Machine-learning estimates, not calculations

ML-estimated r²SCAN+rVV10 run on hexagonal Re(0001)/hexagonal Hf2S(10-12) interface finished: interface separation energy = 4.07 J/m2
ML-estimated r²SCAN+rVV10 run on Pm-3m ThTe(110) on C2/c Nb2O5(100) (remark: this method failed a lab check: work of separation) finished: interface separation energy = 1.91 J/m2
ML-estimated r²SCAN+rVV10 run on rhombohedral In6WO12(0001)/rhombohedral TlBiTe2(01-12) interface finished: interface separation energy = 0.58 J/m2
ML-estimated r²SCAN+rVV10 run on orthorhombic ZrSi(001)/FeB-type ZrGe(001) interface finished: interface separation energy = 2.22 J/m2
ML-estimated r²SCAN+rVV10 run on cubic TiIr3(100)/cubic InAs(100) interface (remark: this method failed a lab check: work of separation) finished: interface separation energy = 3.26 J/m2
ML-estimated r²SCAN+rVV10 run on I41/a SrWO4(101) on Cmcm Sr2Ta2O7(010) finished: interface separation energy = 0.8 J/m2
ML-estimated r²SCAN+rVV10 run on cubic VH2(111)/trigonal MgBe2N2(0001) interface (remark: this method failed a lab check: work of separation) finished: interface separation energy = 2.15 J/m2
ML-estimated r²SCAN+rVV10 run on tetragonal InBi(001)/β′-TaRu(101) interface finished: interface separation energy = 2.05 J/m2
ML-estimated r²SCAN+rVV10 run on rock-salt TbAs(100)/orthorhombic SrSi6N8(100) interface (remark: this method failed a lab check: work of separation) finished: interface separation energy = 1.43 J/m2
ML-estimated r²SCAN+rVV10 run on hexagonal Ti2AlC(0001)/antiperovskite Ti3InN(110) interface finished: interface separation energy = 3.71 J/m2
ML-estimated r²SCAN+rVV10 run on cubic V3Ge(110)/cubic NaCl(100) interface (remark: this method failed a lab check: work of separation) finished: interface separation energy = 0.84 J/m2
ML-estimated r²SCAN+rVV10 run on rhombohedral RbDyS2(11-20)/rhombohedral NaYS2(0001) interface finished: interface separation energy = 0.68 J/m2
ML-estimated r²SCAN+rVV10 run on rhombohedral AgScO2(01-12)/rhombohedral RbLaSe2(10-14) interface finished: interface separation energy = 0.68 J/m2
ML-estimated r²SCAN+rVV10 run on cubic TiRu(110)/cubic YMg(111) interface finished: interface separation energy = 2.7 J/m2
ML-estimated r²SCAN+rVV10 run on tetragonal LaOF(001)/orthorhombic SrHfO3(010) interface finished: interface separation energy = 1.98 J/m2
ML-estimated r²SCAN+rVV10 run on tetragonal NbTe4(110)/β-K2SO4(001) interface (remark: this method failed a lab check: work of separation) finished: interface separation energy = 0.19 J/m2
ML-estimated r²SCAN+rVV10 run on tetragonal CuMnAs(100)/cubic MgS(100) interface (remark: this method failed a lab check: work of separation) finished: interface separation energy = 0.62 J/m2
ML-estimated r²SCAN+rVV10 run on tetragonal Ba3SiO5(112)/rhombohedral RbNdO2(0001) interface finished: interface separation energy = 0.81 J/m2
ML-estimated r²SCAN+rVV10 run on I4/mmm Pt2Si(101) on P-6m2 LiPd(10-10) finished: interface separation energy = 2.81 J/m2
ML-estimated r²SCAN+rVV10 run on Fm-3m Li2O(111) on Fd-3m Ge(110) finished: interface separation energy = 0.35 J/m2
ML-estimated r²SCAN+rVV10 run on cubic Fe(110)/tetragonal Nb3Si(110) interface finished: interface separation energy = 4.92 J/m2
ML-estimated r²SCAN+rVV10 run on Pnma NiSi(111) on P63/mmc AuSn(0001) finished: interface separation energy = 2.54 J/m2
ML-estimated r²SCAN+rVV10 run on cubic La(100)/tetragonal Mo2B(001) interface finished: interface separation energy = 3.03 J/m2
ML-estimated r²SCAN+rVV10 run on hexagonal Pd2Si(11-21)/fcc Au(111) interface finished: interface separation energy = 2.48 J/m2
ML-estimated r²SCAN+rVV10 run on hexagonal NbAu2(11-20)/cubic NaF(100) interface (remark: this method failed a lab check: work of separation) finished: interface separation energy = 0.73 J/m2
ML-estimated r²SCAN+rVV10 run on trigonal Ni2In3(0001)/hexagonal MoSe2(0001) interface (remark: this method failed a lab check: work of separation) finished: interface separation energy = 0.52 J/m2
ML-estimated r²SCAN+rVV10 run on rhombohedral MgAl2Se4(0001)/orthorhombic Ca3GeO(110) interface finished: interface separation energy = 0.43 J/m2
ML-estimated r²SCAN+rVV10 run on hexagonal AuSn(0001)/marcasite-type NiSb2(010) interface finished: interface separation energy = 1.54 J/m2
ML-estimated r²SCAN+rVV10 run on hexagonal V2AlC(0001)/tetragonal Ba2PbO4(001) interface (remark: this method failed a lab check: work of separation) finished: interface separation energy = 3.71 J/m2
ML-estimated r²SCAN+rVV10 run on tetragonal YSi2(001)/cubic Hg3S2Cl2(100) interface (remark: this method failed a lab check: work of separation) finished: interface separation energy = 0.89 J/m2
ML-estimated r²SCAN+rVV10 run on orthorhombic CaAg(001)/rhombohedral Ba3As2O8(01-12) interface (remark: this method failed a lab check: work of separation) finished: interface separation energy = 1.25 J/m2
ML-estimated r²SCAN+rVV10 run on Pmmn Cu3Al(001) on Fddd TiSi2(010) finished: interface separation energy = 2.69 J/m2